Surrogate-model predictions

- polar orthorhombic HfO2, C replacing a Hf atom next to Sn at a Hf site: ML-HSE06 fixed-charge binding energy (q = -2) 0.76 eV